Compound  Functional  Remark  Hole barrier from the first layer into the second [eV]
Hg0.3125Zn0.6875S0.3125Se0.6875/Si0.875Sn0.125 on Ge(001)  ML-HSE06 with spin–orbit coupling  this method failed a lab check  -0.77
Zn0.3125Cd0.6875S0.4375Te0.5625/ZnTe on In0.875Al0.125As(001)  ML-HSE06 with spin–orbit coupling  this method failed a lab check  -0.34
interface of AlP0.75As0.25 with Ga0.8125In0.1875As (substrate: GaAs(001))  ML-HSE06 with spin–orbit coupling  this method failed a lab check  -0.89
interface of In0.1875Al0.6875Ga0.125As with Ga0.875Al0.125As (substrate: Al0.8125Ga0.1875P(001))  ML-HSE06 with spin–orbit coupling  this method failed a lab check  -0.25
interface of Cd0.0625Zn0.9375Se with Al0.375In0.625As (substrate: GaAs(001))  ML-HSE06 with spin–orbit coupling  this method failed a lab check  -0.91
interface of Si0.25Ge0.65625Sn0.09375 with In0.25Al0.75As0.125P0.875 (substrate: GaAs(110))  ML-HSE06 with spin–orbit coupling  this method failed a lab check  1.35
interface of Al0.25In0.75As with In0.1875Al0.8125As0.75Sb0.25 (substrate: GaAs(001))  ML-HSE06 with spin–orbit coupling  this method failed a lab check  0.03
interface of Ga0.6875In0.3125Sb with AlP (substrate: GaAs(110))  ML-HSE06 with spin–orbit coupling  this method failed a lab check  2.17
GaSb/In0.0625Ga0.9375Sb on GaAs0.5Sb0.5(001)  ML-HSE06 with spin–orbit coupling  this method failed a lab check  -0.03
Si0.125Ge0.875/Al0.875Ga0.125P on InP(001)  ML-HSE06 with spin–orbit coupling  this method failed a lab check  1.19
interface of Al0.25In0.75P with In0.125Al0.625Ga0.25P (substrate: GaAs(001))  ML-HSE06 with spin–orbit coupling  this method failed a lab check  0.18
interface of Al0.125Ga0.875As0.8125P0.1875 with AlP (substrate: GaAs(001))  ML-HSE06 with spin–orbit coupling  this method failed a lab check  0.79
Hg0.0625Mg0.9375Te/Hg0.6875Cd0.3125Se0.1875Te0.8125 on CdS0.1875Te0.8125(110)  ML-HSE06 with spin–orbit coupling  this method failed a lab check  -0.87
interface of Ga0.0625In0.9375As with Hg0.625Zn0.375S0.1875Se0.625Te0.1875 (substrate: InP0.5625Sb0.4375(001))  ML-HSE06 with spin–orbit coupling  this method failed a lab check  0.16
GaAs/Si0.46875Ge0.40625Sn0.125 on InP(001)  ML-HSE06 with spin–orbit coupling  this method failed a lab check  -0.23
interface of ZnTe0.1875S0.8125 with ZnSe (substrate: Ge(110))  ML-HSE06 with spin–orbit coupling  this method failed a lab check  0.11
interface of Ga0.6875Al0.3125P with In0.5Al0.5As0.25P0.75 (substrate: GaAs(001))  ML-HSE06 with spin–orbit coupling  this method failed a lab check  0.10
interface of Si with Ge0.625Si0.375 (substrate: Si0.875Ge0.125(001))  ML-HSE06 with spin–orbit coupling  this method failed a lab check  -0.60
interface of Ga0.5In0.5As with In0.25Al0.0625Ga0.6875As (substrate: InP(001))  ML-HSE06 with spin–orbit coupling  this method failed a lab check  -0.05
AlAs/In0.6875Ga0.3125P on AlAs(110)  ML-HSE06 with spin–orbit coupling  this method failed a lab check  -0.19
interface of Zn0.4375Hg0.5625Se with In0.125Al0.25Ga0.625As0.0625P0.0625Sb0.875 (substrate: GaAs(001))  ML-HSE06 with spin–orbit coupling  this method failed a lab check  -1.13
In0.3125Ga0.6875As/In0.5625Al0.4375As on Ge(110)  ML-HSE06 with spin–orbit coupling  this method failed a lab check  0.16
interface of Ga0.8125In0.1875As with AlP (substrate: GaP(001))  ML-HSE06 with spin–orbit coupling  this method failed a lab check  1.42
interface of In0.375Ga0.625As0.4375Sb0.5625 with Al0.5Ga0.5As0.4375Sb0.5625 (substrate: AlAs0.625Sb0.375(001))  ML-HSE06 with spin–orbit coupling  this method failed a lab check  0.37
Hg0.375Zn0.625S/Zn0.875Mg0.125Se on GaAs(001)  ML-HSE06 with spin–orbit coupling  this method failed a lab check  -0.21
GaSb/MgSe0.3125Te0.6875 on In0.3125Al0.6875Sb(001)  ML-HSE06 with spin–orbit coupling  this method failed a lab check  1.66
AlAs/GaP on GaAs(110)  ML-HSE06 with spin–orbit coupling  this method failed a lab check  -0.23
Zn0.3125Cd0.6875S0.4375Te0.5625/In0.25Al0.75P on In0.8125Al0.1875P(001)  ML-HSE06 with spin–orbit coupling  this method failed a lab check  0.44
interface of Ga0.5In0.5Sb with Ga0.25In0.75Sb (substrate: In0.8125Al0.1875Sb(001))  ML-HSE06 with spin–orbit coupling  this method failed a lab check  0.07
interface of Ga0.375Al0.625P with GaAs (substrate: In0.3125Ga0.6875P(110))  ML-HSE06 with spin–orbit coupling  this method failed a lab check  -0.88
interface of Al0.375In0.625P with In0.0625Al0.3125Ga0.625P (substrate: GaAs(001))  ML-HSE06 with spin–orbit coupling  this method failed a lab check  -0.13
CdTe/In0.25Al0.75As0.125Sb0.875 on GaSb(001)  ML-HSE06 with spin–orbit coupling  this method failed a lab check  -0.25